Machine-learning estimates, not calculations

Formula & Symmetry & Case & Functional & Migration barrier [eV] \\
\hline
Al2O3 & C2/m & Lu migration by the interstitial mechanism, θ-phase, charge +3 & ML-DFT (r2SCAN) & 1.55 \\
trigonal SiO$_2$ (silica) & P3$_2$21, #154 & interstitial As (As$_{\mathrm{i}}$) diffusion, α-quartz, charge state 0 & ML-estimated DFT (r2SCAN) & 0.67 \\
monoclinic ZrO$_2$ (zirconia) & P2$_1$/c, #14 & O-vacancy-assisted migration of O-site N, monoclinic, charge state +3 & ML-estimated DFT (r2SCAN) & 1.89 \\
hexagonal Ru (ruthenium) & P6$_3$/mmc, #194 & Ru-vacancy-assisted migration of Ru-site Al, hcp & surrogate DFT (r2SCAN) & 2.13 \\
cubic AlAs (aluminum arsenide) & F$\bar{4}$3m, #216 & interstitial Si (Si$_{\mathrm{i}}$) diffusion, zinc-blende, charge state +4 & surrogate DFT (r2SCAN) & 1.98 \\
tetragonal TiO$_2$ (titanium dioxide) & P4$_2$/mnm, #136 & interstitial W (W$_{\mathrm{i}}$) diffusion, rutile, charge state +2 & ML-predicted DFT (r2SCAN) & 1.93 \\
cubic Cu (copper) & Fm$\bar{3}$m, #225 & Cu-vacancy-assisted migration of Cu-site P, fcc & ML-estimated DFT (r2SCAN) & 0.87 \\
hexagonal ZnO (zinc oxide) & P6$_3$mc, #186 & interstitial Re (Re$_{\mathrm{i}}$) diffusion, wurtzite, charge state +3 & surrogate DFT (r2SCAN) & 1.28 \\